# Predictions of a model fitted to DFT for real and hypothetical materials

Calculations on the junction between AlxGa1−xAs (x = 0.375) and InP1−xSbx (x = 0.125) (substrate: ZnTe(110)) with ML-HSE06 with spin–orbit coupling (remark: this method failed a lab check) yield a band offset VBM(Al0.375Ga0.625As) − VBM(InP0.875Sb0.125) of 0.14 eV.

With ML-HSE06 with spin–orbit coupling, we obtain for In0.25Al0.1875Ga0.5625As/InAs0.4375P0.5625 on Ge(110) (remark: this method failed a lab check) a band offset VBM(In0.25Al0.1875Ga0.5625As) − VBM(InAs0.4375P0.5625) of -0.05 eV.

Calculations on the junction between GaAs1−xSbx (x = 0.625) and AlxGa1−xSb (x = 0.75) (substrate: In0.625Al0.375As(001)) with ML-HSE06 with spin–orbit coupling (remark: this method failed a lab check) yield a band offset VBM(GaAs0.375Sb0.625) − VBM(Al0.75Ga0.25Sb) of 0.01 eV.

Calculations on the junction between InxGa1−xAs (x = 0.875) and In0.25Al0.75As0.625P0.375 (substrate: GaP0.0625Sb0.9375(001)) with ML-HSE06 with spin–orbit coupling (remark: this method failed a lab check) yield a band offset VBM(In0.875Ga0.125As) − VBM(In0.25Al0.75As0.625P0.375) of 0.22 eV.

Calculations on the junction between InAs1−xPx (x = 0.4375) and GaAs1−xSbx (x = 0.3125) (substrate: GaAs(001)) with ML-HSE06 with spin–orbit coupling (remark: this method failed a lab check) yield a band offset VBM(InAs0.5625P0.4375) − VBM(GaAs0.6875Sb0.3125) of -0.36 eV.

Calculations on the junction between AlxGa1−xSb (x = 0.3125) and InxAl1−xAs (x = 0.5625) (substrate: Al0.5625Ga0.4375Sb(001)) with ML-HSE06 with spin–orbit coupling (remark: this method failed a lab check) yield a band offset VBM(Al0.3125Ga0.6875Sb) − VBM(In0.5625Al0.4375As) of 0.51 eV.

Calculations on the junction between AlxGa1−xAs (x = 0.375) and In0.5Al0.25Ga0.25P (substrate: GaAs(001)) with ML-HSE06 with spin–orbit coupling (remark: this method failed a lab check) yield a band offset VBM(Al0.375Ga0.625As) − VBM(In0.5Al0.25Ga0.25P) of 0.42 eV.

With ML-HSE06 with spin–orbit coupling, we obtain for the junction between Si1−xGex (x = 0.84375) and Si1−xGex (x = 0.71875) (substrate: Si0.5Ge0.5(001)) (remark: this method failed a lab check) a band offset VBM(Si0.15625Ge0.84375) − VBM(Si0.28125Ge0.71875) of 0.13 eV.

With ML-HSE06 with spin–orbit coupling, we obtain for In0.3125Ga0.6875As0.4375P0.5625/GaAs0.625P0.375 on GaAs(001) (remark: this method failed a lab check) a band offset VBM(In0.3125Ga0.6875As0.4375P0.5625) − VBM(GaAs0.625P0.375) of -0.10 eV.

Calculations on the junction between ZnSe1−xTex (x = 0.3125) and InxGa1−xP (x = 0.125) (substrate: MgS0.75Te0.25(110)) with ML-HSE06 with spin–orbit coupling (remark: this method failed a lab check) yield a band offset VBM(ZnSe0.6875Te0.3125) − VBM(In0.125Ga0.875P) of -0.25 eV.

With ML-HSE06 with spin–orbit coupling, we obtain for the junction between In0.25Al0.125Ga0.625As and GaAs1−xPx (x = 0.3125) (substrate: InP(001)) (remark: this method failed a lab check) a band offset VBM(In0.25Al0.125Ga0.625As) − VBM(GaAs0.6875P0.3125) of -0.10 eV.

With ML-HSE06 with spin–orbit coupling, we obtain for Zn0.4375Cd0.5625Se0.75Te0.25/In0.875Ga0.125As on InP(001) (remark: this method failed a lab check) a band offset VBM(Zn0.4375Cd0.5625Se0.75Te0.25) − VBM(In0.875Ga0.125As) of -0.52 eV.